{"compound": "Pt4CuB2", "space_group": "P-3m1, no. 164", "system": "(01-12) slab", "method": "ML-r²SCAN", "workfunction [eV]": 5.3}
{"compound": "P11Sb18Se71 glass", "method": "ML-r²SCAN+rVV10", "remark": "a learned potential made the glass", "formation energy per atom [eV atom⁻¹]": -0.1}
{"compound": "BaNb6Zn4", "space_group": "P-31m", "system": "(10-12) surface", "method": "ML-r²SCAN", "surface energy per unit area [J/m2]": 1.3}
{"compound": "SmTaC2", "space_group": "Pnma, no. 62", "system": "(012) slab", "method": "ML-r²SCAN", "workfunction [eV]": 3.0}
{"compound": "Cu2NiSi", "space_group": "P2/m, no. 10", "method": "ML-r²SCAN", "shear modulus G [GPa]": 55}
{"compound": "Sc49USb16", "space_group": "Pmmn, no. 59", "method": "ML-r²SCAN+rVV10", "shear modulus G [GPa]": 45}
{"compound": "FrCoTaO2F4", "space_group": "P-4", "method": "ML-r²SCAN+U+rVV10", "remark": "without LO-TO splitting", "highest-frequency Γ mode without LO–TO splitting [1/cm]": 868}
{"compound": "MgCu2-type BaRh2", "system": "(100) slab", "method": "ML-r²SCAN+rVV10", "workfunction [eV]": 2.8}
{"compound": "Sr2NBr", "space_group": "R-3m, no. 166", "method": "ML-r²SCAN", "electron effective mass [m0]": 0.5}
{"compound": "Hg3GeSe2F6", "space_group": "P-3m1, no. 164", "method": "ML-r²SCAN+rVV10", "hole effective mass mp* [m0]": 3.1}
{"compound": "AgAlTeS", "space_group": "I212121, no. 24", "method": "ML-r²SCANh", "formation enthalpy [eV atom⁻¹]": -0.7}
{"compound": "HfSi6Mo2", "space_group": "C2/m, no. 12", "system": "(11-3) slab", "method": "ML-r²SCAN", "workfunction [eV]": 4.4}
{"compound": "SiCaAlOxNy glass (Si:Ca:Al = 86:9:5, O:N = 50:50)", "method": "ML-r²SCAN with HSE06's shift", "remark": "a learned potential made the glass; this method failed a lab check", "predicted Tauc bandgap Eg [eV]": 5.1}
{"compound": "Al", "space_group": "I4/mmm", "system": "dilute Hf solute", "method": "ML-r²SCAN", "enthalpy of solution from the pure element [eV]": -1.1}
{"compound": "W(110) (Im-3m) on PtS(001) (P42/mmc), coincidence cell 2", "method": "ML-r²SCAN+rVV10", "remark": "this method failed a lab check", "work of separation (WoS) [J/m2]": 3.0}
{"compound": "Ge3CSe3O", "space_group": "R3m, no. 160", "method": "ML-HSE06", "predicted Eg [eV]": 1.9}
{"compound": "P6322 Ni3N(10-11) on Pna21 ZnCl2(010)", "method": "ML-r²SCAN+rVV10 with HSE06 band edges", "remark": "this method failed a lab check", "Schottky barrier height for electrons [eV]": 2.0}
{"compound": "Sr6P3N", "space_group": "Imma, no. 74", "system": "(100) slab, from the bulk band edges", "method": "ML-HSE06", "valence band maximum below the vacuum level [eV]": 2.8}
{"compound": "amorphous Ge19In18Te63", "method": "ML-r²SCAN+rVV10", "remark": "a learned potential made the glass", "density [g/cm^3]": 5.6}
{"compound": "BaBi2O4", "space_group": "R-3m, no. 166", "method": "ML-r²SCAN and r²SCAN+rVV10", "electronic contribution to the dielectric constant": 4.4}
{"compound": "B23N28O49 glass (3.011 g/cc)", "method": "ML-r²SCAN+rVV10", "remark": "a learned potential made the glass", "formation energy per atom [eV atom⁻¹]": -0.9}
{"compound": "TlAc3Se6", "space_group": "Cmc21", "system": "(110) surface", "method": "ML-r²SCAN", "surface energy per unit area [J/m2]": 0.4}
{"compound": "ZnNi3O4", "space_group": "I4/mmm, no. 139", "system": "(100) slab", "method": "ML-r²SCAN", "surface energy per unit area [J/m2]": 1.0}
{"compound": "C10H6N2S2", "space_group": "C2/c, no. 15", "method": "ML-r²SCAN+rVV10 and PBEsol", "electronic contribution to the dielectric constant": 3.9}
{"compound": "HfMo7", "space_group": "C2/m", "system": "(100) surface", "method": "ML-r²SCAN", "surface energy per unit area [J/m2]": 3.0}
{"compound": "Tl24Cd7BeBr40", "space_group": "I-4m2, no. 119", "method": "ML-HSEsol", "predicted Eg [eV]": 3.2}
{"compound": "RbSi3As3", "space_group": "I4mm, no. 107", "method": "ML-r²SCAN+rVV10", "isotope-pure κph at T = 300 K, averaged over directions (BTE, r2SCAN) [W/m·K]": 1.8}
{"compound": "Zn(0001) on Na2O(111) (antifluorite structure)", "method": "ML-r²SCAN+rVV10 with HSE06 band edges", "Schottky barrier height for electrons [eV]": 1.7}
{"compound": "amorphous Si45Y36Sc12Al7 oxide", "method": "ML-HSE06", "remark": "a learned potential made the glass", "predicted Eg including tail states [eV]": 5.7}
{"compound": "Y2ZrAl25", "space_group": "R-3m", "system": "(0001) surface", "method": "an ML model of the study of adsorption in HSE06 (starting from r²SCAN's structures)", "N adsorption energy (HSE06) [eV]": -1.1}
{"compound": "Sn0.72In0.16Zn0.12O1.8 glass", "method": "ML-r²SCAN+rVV10", "remark": "a learned potential made the glass", "formation energy per atom [eV atom⁻¹]": -1.7}
{"compound": "BaSnS3", "space_group": "Cmcm, no. 63", "method": "ML-r²SCAN+rVV10", "electron effective mass [m0]": 0.25}